CuCaF4 in C2/c, (010) face, from the bulk band edges
functional: ML-r2SCAN meta-GGA
VBM depth below vacuum: 7.7 eV

W3Cu on amorphous SiO2
functional: ML-r2SCAN meta-GGA
remark: a learned potential made the glass
work of adhesion Wad for rigid separation: 1.3 J/m2

Li2SrSi in P-43m, Li vacancy
functional: ML-HSE06 hybrid DFT
remark: further charges may be stable
charge-state transition level (0/-1) referenced to the VBM: 0.0 eV

Si(001) covered by W2B, with B segregation
functional: ML-r2SCAN meta-GGA
areal energy density of the interface: 1.6 J/m2

Tl3Ce3PaS8 in R-3m
functional: ML-r2SCAN+rVV10
static dielectric constant: 18

BaYMg4Cu4Pd4 in P-3m1, (01-14) face
functional: ML-r2SCAN meta-GGA
work function Φ: 3.4 eV

Mn6Co5Ge in Cmmm
functional: ML-r2SCAN meta-GGA
shear modulus G: 100 GPa

BaZr0.5Sn0.5O3/NaSbO3 on BaZr0.5Sn0.5O3(001)
functional: an ML model of a dielectric-dependent hybrid with spin–orbit coupling
remark: this method failed a lab check
valence band offset Ev(first layer) − Ev(second layer): -0.1 eV